* Ca3CrSb3F21 (#99): ML-r2SCAN shifted to the HSE06 gap direct absorption edge (α = 10 μm⁻¹) 6.56 eV
* C16H12CdO5 (#13): ML-r2SCAN+rVV10 shifted to the HSE06 gap direct absorption edge (α = 10 μm⁻¹) 3.36 eV
* LiScHf2N4 (#63): ML-r2SCAN shifted to the HSE06 gap direct absorption edge (α = 10 μm⁻¹) 2.64 eV
* C26H32N2NiO2S4 (#2): ML-r2SCAN+rVV10 shifted to the HSE06 gap direct absorption edge (α = 10 μm⁻¹) 4.58 eV